Q: What does ML-r2SCAN+rVV10 give for Co (0001) on BeAl$_{2}$O$_{4}$ (100) (remark: this method failed a lab check)?
A: The work of separation is 1.71 J/m².

Task: estimate the ML-r2SCAN+rVV10 result for Cu (001) on Ta-terminated TaB$_{2}$ (0001) (remark: this method failed a lab check).
Answer: work of separation 4.46 J/m²

Q: What does ML-r2SCAN+rVV10 give for Pd (001) on PtSi (011) (remark: this method failed a lab check)?
A: The work of separation is 3.79 J/m².

Q: What does ML-r2SCAN+rVV10 give for Li (110) on MgO (110) (remark: this method failed a lab check)?
A: The work of separation is 1.83 J/m².

Q: What does ML-r2SCAN+rVV10 give for Sn (100) on GaPO$_{4}$ (01$\bar{1}$2) (remark: this method failed a lab check)?
A: The work of separation is 0.50 J/m².

Q: What does ML-r2SCAN+rVV10 give for Cr (110) on ZnF$_{2}$ (110) (remark: this method failed a lab check)?
A: The work of separation is 1.25 J/m².

Task: estimate the ML-r2SCAN+rVV10 result for Pd(111) on Nb2C(01−12) (anti-CdI2 structure) (remark: this method failed a lab check).
Answer: work of separation 4.24 J/m²

Q: What does ML-r2SCAN+rVV10 give for Ca (111) on Y$_{2}$SiO$_{5}$ (001) (remark: this method failed a lab check)?
A: The work of separation is 1.17 J/m².

Q: What does ML-r2SCAN+rVV10 give for Ni (111) on SnO2-terminated BaSnO$_{3}$ (001) (remark: this method failed a lab check)?
A: The work of separation is 1.96 J/m².

Q: What does ML-r2SCAN+rVV10 give for Os (0001) on Al-terminated Ti$_{3}$AlC$_{2}$ (0001) (remark: this method failed a lab check)?
A: The work of separation is 4.59 J/m².

Task: estimate the ML-r2SCAN+rVV10 result for Cr (110) on GaPO$_{4}$ (01$\bar{1}$2) (remark: this method failed a lab check).
Answer: work of separation 2.05 J/m²

Q: What does ML-r2SCAN+rVV10 give for Mo (110) on SnO$_{2}$ (101) (remark: this method failed a lab check)?
A: The work of separation is 3.64 J/m².

Q: What does ML-r2SCAN+rVV10 give for NiAl (110) on O-terminated PtCoO$_{2}$ (0001) (remark: this method failed a lab check)?
A: The work of separation is 3.34 J/m².

Task: estimate the ML-r2SCAN+rVV10 result for Ta (110) on BaWO$_{4}$ (101) (remark: this method failed a lab check).
Answer: work of separation 0.88 J/m²

Q: What does ML-r2SCAN+rVV10 give for Tl (0001) on Sn-terminated CaSnO$_{3}$ (010) (remark: this method failed a lab check)?
A: The work of separation is 0.93 J/m².

Task: estimate the ML-r2SCAN+rVV10 result for Rh (111) on SnO (001) (remark: this method failed a lab check).
Answer: work of separation 2.26 J/m²